Throughout this document, values are a machine-learned model's estimates of what the named functional would produce, not calculations or measurements. Some random noise has been added.

With the ML-r2SCAN+rVV10 functional, the relaxed work of separation (cost per unit area of detaching the film, with the impurity on the more favourable face) for the Ag(111)/ζ-Fe2N-type W2C(101) stack with H at an areal density of 8.2 nm^-2 between the layers (remark: this method has passed no lab check, and failed one on pairs that react) works out to 1.70 J/m².
In this work, the total complex binding energy (summed formation energies of the neutral constituents minus that of the neutral cluster) for the Si2NV cluster in germanium at the ML-HSE06 level is 1.83 eV.
As for interstitial Cl placed at the ZrSi2 (C49)-on-Si(110) interface (remark: an idealized interface), the interfacial segregation energy with ML-r2SCAN comes out at -4.0 eV.
If you need the pair stabilization energy (energy saved by combining two neutral defects into a neutral complex) for the nearest-neighbour configuration of C substituting for Si and a single Mn interstitial in SiGe, ordered as zinc blende (the real alloy is random), ML-HSE06 gives 0.8 eV.
The ML-r2SCAN value of the interfacial segregation energy (energy at the preferred interface site, taking the semiconductor interior as zero) for YCu2 on Si(111) with one Se atom in place of a host Si atom at the interface (remark: an idealized interface) is -2.8 eV.
Entry for Au at an interstitial site at the boundary between Ge(001) and a film of TaNi2Ga (remark: an idealized interface): ML-r2SCAN dopant segregation energy = about -1.6 eV.
The predicted defect binding energy (pair and separate parts all uncharged, positive means bound) for Re on the Ge sublattice with Ni at a site normally held by Si as its nearest neighbour in SiGe, ordered as zinc blende (the real alloy is random), using ML-HSE06, is 0.91 eV.
Turning to a pair of adjacent defects in Sc2O3 (Ia-3) comprising the Ge-on-Sc substitution and the Sn_Sc substitutional defect, the ML-HSE06 neutral binding energy (referenced to the two isolated neutral defects, positive if pairing is favoured) amounts to -0.2 eV.
When the nearest-neighbour configuration of interstitial Au and Ga on the Si sublattice in silicon (remark: all defects neutral) is treated with ML-HSE06, the pair binding energy is 0.7 eV.
Turning to one Ru atom in an interstitial position at an interface site in the Ru2Si/SiGe(110) stack (remark: an idealized interface), the ML-r2SCAN dopant segregation energy (best interface site relative to the semiconductor interior, negative if the interface is preferred) amounts to -2.5 eV.
In ML-HSE06, the pair binding energy associated with the B_i defect directly beside a single Mo interstitial in Si (remark: all defects neutral) is 1.6 eV.
Based on ML-r2SCAN, the interface segregation energy for one Pd atom in an interstitial position at the boundary between Ge(001) and a film of Hf5Si3 (remark: an idealized interface) is estimated at -2.3 eV.
Within ML-HSE06, the interstitial trapping energy for Si containing Sc at an interstitial site attached to a monovacancy with two N substituted in its first shell (remark: all defects neutral) comes to 3.7 eV.
With exchange and correlation described by ML-HSE06, the neutral binding energy (referenced to the two isolated neutral defects, positive if pairing is favoured) for AlN (P63mc) containing a single Ni interstitial and the W_i defect as nearest neighbours is about 2.32 eV.
Applied to one F atom in an interstitial position attached to the dopant-decorated vacancy Sb3V in Ge (Fd-3m), ML-HSE06 gives the trapping energy (energy released when the neutral cluster binds one more neutral interstitial) as 1.4 eV.
